Q: What does ML-r2SCAN meta-GGA give for an Y4HfB4(001) slab (space group I4/m)?
A: The surface energy is 0.9 J m⁻².

Task: estimate the ML-HSE06 hybrid DFT result for K11Bi5O12 (space group P1).
Answer: predicted band gap 1.9 eV

Task: estimate the ML-r2SCAN meta-GGA result for the ZrRuSi/SiGe (001) interface.
Answer: interfacial energy 1.0 J m⁻²

Task: estimate the ML-DD-RSH-CAM result for V_{Tl} in Tl2In2SiS6 (space group I4/mcm) (remark: further charges may be stable).
Answer: acceptor ionization energy (0/−1) 0.2 eV

Task: estimate the ML-r2SCAN+rVV10 result for ZnSi2S (space group R3m) (temperature: 300).
Answer: isotropic average of the lattice thermal conductivity tensor at 300 K without isotopic disorder (phonon Boltzmann equation, r2SCAN meta-GGA) 25 W m-1 K-1

Task: estimate the ML-r2SCAN meta-GGA result for a Lu2AlSi2(320) slab (space group Pbam).
Answer: surface energy 1.3 J m⁻²

Q: What does ML-r2SCAN meta-GGA give for HfZrAs3Pd2 (space group P2221)?
A: The K_0 is 127 GPa.

Q: What does ML-r2SCAN with HSE06's shift give for a-Ge0.28Sb0.11Te0.61 (remark: a learned potential made the glass; this method failed a lab check)?
A: The predicted Tauc band gap is 0.5 eV.

Q: What does ML-r2SCAN with HSE06 band edges give for Pd3Sn on AlSb(110) (remark: this method failed a lab check)?
A: The barrier height Φ_Bn is 0.9 eV.

Task: estimate the ML-r2SCAN meta-GGA result for MgCu6Ge2 (space group P4/mmm).
Answer: plasma frequency 6.2 eV

Q: What does ML-r2SCAN meta-GGA give for melt-quenched amorphous 88SiO2-7MgO-5TiO2 (mol%) (remark: a learned potential made the glass)?
A: The energy of formation per atom is -2.9 eV per atom.

Task: estimate the ML-r2SCAN meta-GGA result for MgSnP2 (space group Pna21).
Answer: isotropic average of the lattice thermal conductivity tensor at 300 K without isotopic disorder (phonon Boltzmann equation, r2SCAN meta-GGA) 18 W m-1 K-1

Q: What does ML-HSE06 with spin–orbit coupling give for the InxAl1−xP (x = 0.5)/HgxZn1−xS (x = 0.375) heterojunction (substrate: Al0.3125Ga0.6875P(001)) (remark: this method failed a lab check)?
A: The valence band offset ΔE_v (positive if lower in Hg0.375Zn0.625S) is 0.5 eV.

Task: estimate the ML-r2SCAN meta-GGA result for the interface between crystalline Pt3Nb and amorphous Al2O3, with 2 interfacial O atoms per nm² (remark: a learned potential made the glass).
Answer: work of adhesion W_ad for rigid separation 2.6 J m⁻²

Q: What does ML-r2SCAN meta-GGA give for Li2Ti3As3PdC42S12 (space group P1)?
A: The K_0 is 78 GPa.

Task: estimate the ML-r2SCAN meta-GGA result for Al alloyed with W (T = 700 K).
Answer: Gibbs energy of GB segregation -0.4 eV

Task: estimate the ML-r2SCAN meta-GGA result for Rh2Pd2Zn7 (space group Imm2).
Answer: plasma frequency 5.0 eV

Task: estimate the ML-r2SCAN meta-GGA result for MgFe2 (space group P6/mmm).
Answer: average linear thermal expansivity at T = 300 K 14 ppm/K

Q: What does ML-r2SCAN with HSE06 band edges give for Ga_{Hf} in Y4Hf3O12 (space group P-1) (in the growth environment that most promotes this defect) (remark: further charges may be stable)?
A: The defect formation energy E^f for a mid-gap Fermi level is 0.6 eV.

Task: estimate the ML-r2SCAN meta-GGA result for Cs2PbO2 (space group P212121) (temperature: 300 K).
Answer: κ_lat without phonon-isotope scattering 0.6 W m-1 K-1

Task: estimate the ML-r2SCAN+rVV10 result for an In2As2S5(0001) slab (space group P-3m1).
Answer: WF 5.5 eV

Q: What does ML-HSE06 hybrid DFT give for a Be3IrO5(102) slab (space group P4/ncc) (from the bulk band edges)?
A: The ionization potential (IP) is 6.6 eV.

Task: estimate the ML-HSE06 hybrid DFT result for Hf_{Sc} in Sc6WO12 (space group R-3) (remark: further charges may be stable).
Answer: ε(+1/0) − E_v 3.7 eV

Task: estimate the ML-r2SCAN meta-GGA result for La6O5F8 (space group P1).
Answer: CBM effective mass 8 m₀